Estimates, from a fitted model

Columns: ML-estimated high-frequency permittivity; ML-estimated bulk modulus K [GPa]
Mg3Te2Se: 4.77 43.6
Ni₃B₂S₁.₈O₄.₂: 4.53 92
KLaCuO₃: 5.2 90
Sn₃Al₆H₄O₁₄: 3.68 68
CsSr₄(BSb₂)₃: 7.9 27.2
Li₃EuSCl₄: 3.28 31.8
R-3m Sr2Zn2Fe12O22: 5.3 174
Dy₂Ti₂O₁.₇₅Se₅.₂₅: 10.8 71
Li2Se0.1S0.9: 3.78 39.8
AlS: 5.9 31.9
PrSrO₃: 4.11 111
LiCo₄F₁₂: 2.73 44.0
ZrCoO₃: 4.48 172
Fe0.92Co0.08S: 11.7 71
P2₁/c HfLiF₅: 2.15 51
Ga₀.₉₈In₀.₀₂N: 5.1 197
GeBi₀.₁₉Sb₁.₈₁Te₄: 45.3 34.6
Cd₀.₉₉Cu₀.₀₁Cl₂: 3.23 23.6
Na4CrNi3F13: 2.06 66
PtBr4: 5.8 16.3
Tl₄Cr₃Cl₆O₈: 4.03 22.0
In₂Cu₀.₀₆Ag₁.₉₄Se₃S: 7.0 45.7
Pr₂Ti₂O₇: 5.0 169
Na₃Al₃Cd₆Hg₂S₁₄: 4.76 48.3